Machine-learning estimates, not calculations

Calculations on Pt(100) [Fm3̄m] on top of NbSi₂(0001) [P6₂22] with surrogate r2SCAN+rVV10 yield a work of separation (WoS) of 5.07 J/m^2.
With surrogate r2SCAN+rVV10, we obtain for MnAl(001) [P4/mmm] on top of ScGe(001) [Cmcm] a work of separation (WoS) of 2.64 J/m^2.
Calculations on Pnnm CrB4(100) on I4/mcm Zr2Ni(101) with surrogate r2SCAN+rVV10 yield a work of separation (WoS) of 5.18 J/m^2.
Calculations on Pm-3m TbHg(110) on P42/mnm CrO2(110) with surrogate r2SCAN+rVV10 yield a work of separation (WoS) of 3.59 J/m^2.